Values estimated by a neural network for possibly hypothetical materials:

With ML-r2SCAN+rVV10, we obtain for Cs3Li3MnSn5Te9 [C2/m] (temperature: 300 K) an isochoric heat capacity per unit volume of 1.19 MJ/(m³ K).